Q: What does ML-r2SCAN give for the Cu_Ge–Ge_Cu double antisite in CuGe (P63/mmc) (charge: 0)?
A: The energy to exchange two nearby atoms is 1.21 eV.